Properties predicted by machine learning for known or invented materials (not first-principles results):

| crystal | theory | remark | unrelaxed work of separation [J/m²] |
|---|---|---|---|
| Os3Sr deposited on amorphous ZrO2, with 7 interfacial O atoms per nm² | ML-r²SCAN | a learned potential made the glass | 2.6 |
| YTa deposited on amorphous SiO2 | ML-r²SCAN | a learned potential made the glass | 2.9 |
| crystalline Ni3Rh deposited on amorphous ZrO2 | ML-r²SCAN | a learned potential made the glass | 1.5 |
| crystalline Ti3VN4 on amorphous HfO2 with 7 O/nm² between them | ML-r²SCAN | a learned potential made the glass | 4.4 |
| HfTa deposited on amorphous ZrO2 | ML-r²SCAN | a learned potential made the glass | 4.2 |
| largely disordered Ba3Nb deposited on amorphous HfSiO4, with 7 interfacial O atoms per nm² | ML-r²SCAN | a learned potential made the glass | 2.5 |
| largely disordered Al3Ti on amorphous SiO2 | ML-r²SCAN | a learned potential made the glass | 1.1 |
| SrTi deposited on amorphous ZrO2, with 7 interfacial O atoms per nm² | ML-r²SCAN | a learned potential made the glass | 3.4 |
| crystalline W3TaN4 deposited on amorphous Al2O3, with 7 interfacial O atoms per nm² | ML-r²SCAN | a learned potential made the glass | 3.4 |
| crystalline Ti3ZrCo4 deposited on amorphous ZrO2 | ML-r²SCAN | a learned potential made the glass | 3.9 |
| HfSr on amorphous Al2O3 | ML-r²SCAN | a learned potential made the glass | 2.5 |
| crystalline Cr3W deposited on amorphous HfSiO4 | ML-r²SCAN | a learned potential made the glass | 2.1 |
| largely disordered TiGa deposited on amorphous HfO2, with 4.5 interfacial O atoms per nm² | ML-r²SCAN | a learned potential made the glass | 3.4 |
| Nb3Cr deposited on amorphous Al2O3 | ML-r²SCAN | a learned potential made the glass | 2.8 |
| PtRe deposited on amorphous ZrO2 | ML-r²SCAN | a learned potential made the glass | 2.0 |
| crystalline Rh3Ba deposited on amorphous Al2O3 | ML-r²SCAN | a learned potential made the glass | 1.8 |
| SbSr deposited on amorphous ZrO2 | ML-r²SCAN | a learned potential made the glass | 1.9 |
| La3Pt deposited on amorphous SiO2 | ML-r²SCAN | a learned potential made the glass | 2.8 |
| Mo3Ti deposited on amorphous Al2O3 | ML-r²SCAN | a learned potential made the glass | 2.7 |
| Sc3Nb deposited on amorphous HfSiO4, with 7 interfacial O atoms per nm² | ML-r²SCAN | a learned potential made the glass | 2.5 |
| MoZr deposited on amorphous ZrO2 | ML-r²SCAN | a learned potential made the glass | 3.7 |
| crystalline W3Mg deposited on amorphous HfO2 | ML-r²SCAN | a learned potential made the glass | 3.0 |
| largely disordered PbRu deposited on amorphous HfO2 | ML-r²SCAN | a learned potential made the glass | 0.4 |
| Mg3Ta on amorphous SiO2 | ML-r²SCAN | a learned potential made the glass | 1.2 |